Surrogate-model predictions for real and hypothetical materials

We ran ML-r2SCAN+rVV10 on trigonal Sr2CdSe3 (space group P3m1, No. 156) and found that its Young's modulus E is 45 GPa.